The numbers that follow are not calculations or measurements: all are machine-learned estimates of what the specified method would give. Some random noise has been added.

ML-r2SCAN predicts the segregation energy per atom (most stable interface position minus a position inside the semiconductor) for an extra Pd atom between lattice sites located at the Si(110)/WGe2 boundary (remark: an idealized interface) to be -1.50 eV.
The value we adopt for the ML-HSE06 pair binding strength (energy by which the neutral pair lies below its separate neutral constituents) of a pair of adjacent defects in SiGe comprising a single H atom replacing Ge and one Zr atom in an interstitial position is 3.1 eV.
Checked the ML-r2SCAN work of separation (relaxed, with the impurity staying on whichever surface gives the lower energy) for an interface holding C at an areal density of 8.0 nm^-2 between Cr(110) and ZnO(10-10) (wurtzite structure) (remark: not checked against measurements) and got about 1.1 J/m².
Q: What is the ML-HSE06 pairwise binding energy for the first-neighbour pair formed by an interstitial Cu atom and Ni at a site normally held by Zn in zinc-blende ZnS (remark: all defects neutral)? A: 1.2 eV.
When the Co(0001)/TiO2(101) (rutile structure) stack with Zr impurities at 9.3e14 cm⁻² between the layers (remark: this method failed a lab check: a work of adhesion's change between two substrates) is treated with ML-r2SCAN+rVV10, the interfacial work of separation (both surfaces relaxed, impurity retained by the one that binds it more strongly) is about 2.49 J/m².
Property: defect-pair binding energy (all species neutral, positive for attraction); system: the Si vacancy immediately neighbouring the Ti_Zr substitutional defect in zircon, ZrSiO4; ML-HSE06 value: 1.9 eV.
For reference, the ML-r2SCAN segregation energy (final minus initial energy as the dopant leaves the semiconductor interior for the best interface site) for an interstitial Ti atom at the buried interface of amorphous Ti0.6Zn0.4O1.6-covered SiGe(001) (remark: an idealized interface; a learned potential made the glass) is about -3.2 eV.
